Estimates, from a fitted model

# ML-estimated volume per atom [Å³/atom]; ML-estimated maximum zone-centre phonon frequency [cm⁻¹]
MnPHO4 | 10.7, 2177
Sb$_2$Te$_2$O | 27, 391
PbH2CIO3F (P21/c) | 15.1, 3007
NbTb$_2$KO$_6$ | 14.2, 773
Fe$_2$LuS$_4$ | 20, 373
Au$_3$Sn$_3$Rb | 25, 161
H$_9$RuP$_3$SClO | 13.0, 2513
WRb$_2$NCl$_5$ | 27, 826
Zr0.7Cd0.3O2 | 12.1, 740
Er$_2$K$_3$Br$_9$ | 34, 208
Na$_{0.2}$Ti$_{0.8}$O$_2$ (I4$_1$/amd) | 12.0, 897
Ti$_2$La$_2$S$_2$O$_5$ | 15.8, 667
Cu$_3$FeCs$_6$O$_7$ | 22, 675
Cs8Na3Eu3Br18Cl2 | 38, 200
GaBaSbO$_3$F$_2$ (P6$_3$/m) | 15.4, 729
In$_{15}$Al$_2$Y$_3$ | 24, 198
NbBa$_2$SiO$_6$ | 14.5, 951
Ag0.6Li0.4Br | 24, 208
Rb2K0.06Na0.94ErF6 | 17.2, 488
NaTaGe$_3$O$_9$ (P$\bar{6}$c2) | 14.1, 991
ClPr5Te3 (#193) | 29, 192
TiGeH$_{10}$C$_2$ | 9.8, 2747
As$_{10}$Au$_7$I | 23, 268
Pt$_4$Zn$_8$Sc$_{16}$Ba$_{17}$O$_{57}$ | 13.8, 699
BC9O2Br2Cl5F2 | 18.0, 2068
Ta$_{0.9}$Nb$_{0.1}$ | 18.0, 189
AlSr$_2$GeSe$_6$ | 27, 384
MoCsK$_2$F$_6$ | 18.7, 484
H$_4$N$_2$O$_6$Pb$_5$ReTl | 16.1, 1991
Ca$_{0.95}$Fe$_{0.05}$O | 13.9, 382
Hg$_2$CdO$_6$Te (P$\bar{1}$) | 14.3, 747
Zn$_2$Na$_3$As$_4$ | 22, 247